Machine-learning estimates, not calculations

Task: estimate the ML-predicted r2SCAN+rVV10 result for Co(0001) on ZnF2(110) (rutile structure) (remark: this method failed a lab check: a work of adhesion's change between two substrates).
Answer: work of separation 0.73 J/m²

Task: estimate the ML-predicted r2SCAN+rVV10 result for the TbHg(100) [Pm-3m]/ZnSe(100) [F-43m] interface (remark: this method failed a lab check: work of separation).
Answer: work of separation 2.46 J/m²

Q: What does ML-predicted r2SCAN+rVV10 give for P4/mbm Nb3Si2(110) on I4/mmm MoSi2(101)?
A: The work of separation is 4.1 J/m².

Task: estimate the ML-predicted r2SCAN+rVV10 result for P63/mmc Hf3Al3C5(0001) on R-3 MgPSe3(0001) (remark: this method failed a lab check: work of separation).
Answer: work of separation 1.89 J/m²

Q: What does ML-predicted r2SCAN+rVV10 give for the VNi3(001) [I4/mmm]/NbP(001) [I41md] interface?
A: The work of separation is 5.15 J/m².

Task: estimate the ML-predicted r2SCAN+rVV10 result for P4/mmm PdHg(110) on Pnma BiCuS2(001) (remark: this method failed a lab check: work of separation).
Answer: work of separation 0.93 J/m²

Q: What does ML-predicted r2SCAN+rVV10 give for the Zn(0001)–Ti2N(111) interface (remark: this method has passed no lab check, and failed one on pairs that react)?
A: The work of separation is 2.02 J/m².

Task: estimate the ML-predicted r2SCAN+rVV10 result for the SrSn(010) [Cmcm]/Ti2InN(0001) [P63/mmc] interface.
Answer: work of separation 1.76 J/m²

Q: What does ML-predicted r2SCAN+rVV10 give for the CdZnTe2(112) [P-4m2] [zincblende (110)]/InSb(110) [F-43m] interface?
A: The work of separation is 0.91 J/m².

Task: estimate the ML-predicted r2SCAN+rVV10 result for the AuZn(111) [Pm-3m]/Bi2SiO5(100) [Cmc21] interface (remark: this method failed a lab check: work of separation).
Answer: work of separation 1.31 J/m²

Task: estimate the ML-predicted r2SCAN+rVV10 result for P6/mmm BaAg5(10-10) on I-42d CdSnP2(101) (remark: this method failed a lab check: work of separation).
Answer: work of separation 1.58 J/m²

Q: What does ML-predicted r2SCAN+rVV10 give for the MoO2(10-1) [P21/c]/Ta5Si3(110) [I4/mcm] interface?
A: The work of separation is 3.17 J/m².

Task: estimate the ML-predicted r2SCAN+rVV10 result for the VIr3(110) [Pm-3m]/BiI3(01-12) [R-3] interface (remark: this method failed a lab check: work of separation).
Answer: work of separation 2.03 J/m²

Task: estimate the ML-predicted r2SCAN+rVV10 result for the Ge2ON2(110) [Cmc21]/ZrO2(110) [Fm-3m] interface.
Answer: work of separation 2.3 J/m²

Q: What does ML-predicted r2SCAN+rVV10 give for the La(111)–MgSiN2(100) interface (remark: this method failed its lab check)?
A: The work of separation is 2.25 J/m².

Task: estimate the ML-predicted r2SCAN+rVV10 result for the Nb3Au(111) [Pm-3n]/SrF2(111) [Fm-3m] interface (remark: this method failed a lab check: work of separation).
Answer: work of separation 1.53 J/m²